Surrogate-model predictions (not simulated directly):

ML-r²SCAN with HSE06 band edges run on As4 B1 N1 Sn3 in P-1, No. 2, v_As (remark: further charges may be stable) finished: transition level above valence band (+1/0) = 0.25 eV
ML-DD-RSH-CAM run on BaGaSnH in P3m1, Si on Ga's site (remark: further charges may be stable) finished: transition level above valence band (+1/0) = 0.80 eV
ML-r²SCAN+rVV10 with HSE06 band edges run on Ge1 S2 in P2₁/c, No. 14, Co_Ge (remark: further charges may be stable) finished: transition level above valence band (+1/0) = 0.53 eV
ML-r²SCAN with HSE06 band edges run on Bi1 Mg1 O5 V1 in P2₁/c, No. 14, F_O (remark: further charges may be stable) finished: transition level above valence band (+1/0) = 3.08 eV
ML-r²SCAN with HSE06 band edges run on ZnBe3Se4 in P-43m, Rh on Zn's site (remark: further charges may be stable) finished: transition level above valence band (+1/0) = 0.72 eV
ML-r²SCAN with HSE06 band edges run on O6 P2 Pt1 in Pmna, No. 53, F_O (remark: further charges may be stable) finished: transition level above valence band (+1/0) = 2.13 eV
ML-r²SCAN with HSE06 band edges run on Ir1 Sb1 Te1 in P2₁3, No. 198, Hᵢ (remark: further charges may be stable) finished: transition level above valence band (+1/0) = 1.22 eV
ML-HSE06 run on Ca3B2N4 in Pnnm, C on N's site (remark: further charges may be stable) finished: transition level above valence band (+1/0) = 0.51 eV
ML-HSE06 run on ThZr2O6 in C2/m, V on Zr's site (remark: further charges may be stable) finished: transition level above valence band (+1/0) = 2.29 eV
ML-r²SCAN+rVV10 with HSE06 band edges run on Cd1 Mg1 Te2 in P-4m2, No. 115, Cdᵢ (remark: further charges may be stable) finished: transition level above valence band (+1/0) = 1.78 eV
ML-r²SCAN with HSE06 band edges run on CaIn2O4 in Fd-3m, Cl on O's site (remark: further charges may be stable) finished: transition level above valence band (+1/0) = 3.53 eV
ML-r²SCAN with HSE06 band edges run on O3 Pb1 Ti1 in P4mm, No. 99, F_O (remark: further charges may be stable) finished: transition level above valence band (+1/0) = 2.51 eV
ML-r²SCAN with HSE06 band edges run on Ga1 In3 O6 in R-3, No. 148, Sn_In (remark: further charges may be stable) finished: transition level above valence band (+1/0) = 2.94 eV
ML-r²SCAN+rVV10 with HSE06 band edges run on Ba4 O1 P1 Sb1 in Cmce, No. 64, v_Sb (remark: further charges may be stable) finished: transition level above valence band (+1/0) = 1.37 eV
ML-r²SCAN with HSE06 band edges run on MnBe2P2 in P-3m1, trigonal, Y-on-Mn substitution (remark: further charges may be stable) finished: transition level above valence band (+1/0) = 1.02 eV
ML-HSE06 run on Cd1 Mg1 O2 in Cm, No. 8, N_O (remark: further charges may be stable) finished: transition level above valence band (+1/0) = 0.71 eV
ML-HSE06 run on Cu2 Hg1 Se2 Si1 Te2 in C2, No. 5, P_Si (remark: further charges may be stable) finished: transition level above valence band (+1/0) = 0.80 eV
ML-HSE06 run on Mg1 Se2 Zn1 in Cm, No. 8, Al_Mg (remark: further charges may be stable) finished: transition level above valence band (+1/0) = 2.97 eV
ML-r²SCAN with HSE06 band edges run on Ba2 Ge1 O4 in P2₁/c, No. 14, N_Ge (remark: further charges may be stable) finished: transition level above valence band (+1/0) = 3.00 eV
ML-HSE06 run on K1 Sb1 Se1 Te1 in P2₁/m, No. 11, Se_K (remark: further charges may be stable) finished: transition level above valence band (+1/0) = 0.59 eV
ML-HSE06 run on F3 Y1 in P6₃/m, No. 176, O_F (remark: further charges may be stable) finished: transition level above valence band (+1/0) = 2.12 eV
ML-HSE06 run on KErB2Se2S2 in Amm2, interstitial Se (remark: further charges may be stable; 4f levels left out) finished: transition level above valence band (+1/0) = 0.35 eV
ML-r²SCAN+rVV10 with HSE06 band edges run on Sr1 Te1 in Fm-3m, No. 225, Y_Sr (remark: further charges may be stable) finished: transition level above valence band (+1/0) = 2.41 eV
ML-HSE06 run on Li2 Ni1 Ru1 Sc2 Te2 in F-43m, No. 216, Hᵢ (remark: further charges may be stable) finished: transition level above valence band (+1/0) = 0.60 eV